Rough figures, taken from calculations and perturbed at random

{"formula": "HfO2", "sg": "Pca21", "case": "-5 state of Al_Hf + V_Hf complex, polar orthorhombic", "xc": "approximate HSE06", "remark": "The guest and the vacancy have formal charges of one sign, so they may repel, and be kept together only by the definition", "migration enthalpy (along [0 0 1]) [eV]": 2.33}
{"formula": "hexagonal GeO2", "case": "complex of a vacant Ge site and the Hf-on-Ge substitution at nearest-neighbour separation", "xc": "approximate HSE06", "remark": "Hf_Ge–v_Ge(-2) can rearrange into a lower defect", "E(-1/-2) − E_VBM [eV]": 4.58}
{"formula": "MgO", "sg": "Fm-3m", "case": "Ga_Mg-Li_Mg pair", "xc": "approximate HSE06", "binding energy for E_F pinned at mid-gap [eV]": 0.25}
{"formula": "α-Al2O3", "sg": "R-3c", "case": "C replacing an Al atom", "xc": "approximate HSE06", "location of ε(+1/0) above the valence band edge [eV]": 4.72}
{"formula": "monoclinic Ga2O3", "case": "first-neighbour pair formed by an interstitial Ga atom and substitutional S on the O site", "xc": "approximate HSE06", "binding energy in the neutral charge state [eV]": -0.17}
{"formula": "cubic BN", "case": "interstitial H beside substitutional C on the N sublattice", "xc": "approximate HSE06", "binding energy with pair and constituents neutral [eV]": 5.49}
{"formula": "HfZrO4", "sg": "Pc", "case": "complex of C at an O site and a H interstitial, an ordered alloy", "xc": "approximate HSE06", "ε(+3/+1) referenced to the valence band edge [eV]": 2.8}
{"formula": "wurtzite GaN", "case": "Mn_Ga substitutional defect next to a single As atom replacing N", "xc": "approximate HSE06", "thermodynamic 0/-1 level above the valence band [eV]": 2.6}